Cu3K2CsP2 [#166] by ML-r²SCAN+rVV10 → ΔH_f -0.42 eV atom⁻¹